Properties predicted by machine learning.

We ran ML-r2SCAN+rVV10 on a V(110)/MnP-type NiSi(011) stack (remark: this method failed a lab check) and found that its work of separation is 4.3 J/m². We ran ML-r2SCAN+rVV10 on a Mo(110)/rutile-type SnO2(101) stack (remark: this method failed a lab check) and found that its work of separation is 3.6 J/m². When an Os(0001)/scheelite-type BaWO4(001) stack is calculated with ML-r2SCAN+rVV10 (remark: this method failed a lab check), the work of separation is 0.9 J/m². We ran ML-r2SCAN+rVV10 on an Au(111)/berlinite-type GaPO4(01−12) stack (remark: this method failed a lab check) and found that its work of separation is 0.5 J/m². We ran ML-r2SCAN+rVV10 on a CoAl(110)/CuAl2-type Ni2B(101) stack (remark: this method failed a lab check) and found that its work of separation is 4.2 J/m². When Re(0001) on ReB2(10−10) (rhenium diboride structure) is calculated with ML-r2SCAN+rVV10 (remark: this method failed a lab check), the work of separation is 5.4 J/m². When RuAl(110) on Pd2Si(10−11) (Fe2P structure) is calculated with ML-r2SCAN+rVV10 (remark: this method failed a lab check), the work of separation is 3.2 J/m². We ran ML-r2SCAN+rVV10 on a Pd(001)/rhombohedral MoB2-type MoB2(01−12) stack (remark: this method failed a lab check) and found that its work of separation is 4.1 J/m². When a Ru(0001)/TiO2-terminated cubic perovskite-type BaTiO3(001) stack is calculated with ML-r2SCAN+rVV10 (remark: this method failed a lab check), the work of separation is 2.1 J/m². When a Pd(111)/FeSi-type CoSi(001) stack is calculated with ML-r2SCAN+rVV10 (remark: this method failed a lab check), the work of separation is 4.0 J/m². We ran ML-r2SCAN+rVV10 on a TiAl(101)/tugarinovite-type WO2(100) stack (remark: this method failed a lab check) and found that its work of separation is 2.6 J/m². We ran ML-r2SCAN+rVV10 on Rh(001) on LaAlO3(11−20) (rhombohedral perovskite structure) (remark: this method failed a lab check) and found that its work of separation is 1.7 J/m².